Machine-learning estimates for real and hypothetical materials (not calculations):

[an ML model of a dielectric-dependent hybrid + SOC] PbZr0.75Sn0.25O3/PbSnO3 on AgNbO3(001) (remark: this method failed a lab check): ΔE_v (first layer relative to the second layer) = 0.3 eV
[ML-r2SCAN+rVV10 with HSE06 band edges] 1L-Bi₂Te₃/NbSe₂ (remark: this method failed a lab check): n-type barrier height = 0.4 eV
[ML-r2SCAN+rVV10 with HSE06 band edges] InGe₂AsWO₁₁ in P312, no. 149, Oᵢ defect, defect formation energy minimized over growth conditions (remark: further charges may be stable): formation energy (E_F = E_g/2) = 3.4 eV
[ML-r²SCAN] Rh₆W₅Nb in Immm, no. 71: plasma energy ħω_p = 5.5 eV
[ML-r2SCAN+U] MoYRa₂O₆ in Immm, no. 71, (013)-oriented surface: valence band maximum below the vacuum level = 3.0 eV
[ML-r²SCAN] DyPS₄ in I4₁/acd, no. 142 (remark: without LO-TO splitting): ω_max(Γ) = 605 cm^-1
[ML-r²SCAN] Ca2Pd4Ge3P in P4mm: heat of formation = -0.8 eV per atom
[an ML model of a dielectric-dependent hybrid + SOC] NaNb₀.₂₅Ta₀.₇₅O₃/BiInO₃, strained to Sr₀.₅Ca₀.₅HfO₃ (001) (remark: this method failed a lab check): ΔE_v (first layer relative to the second layer) = -0.7 eV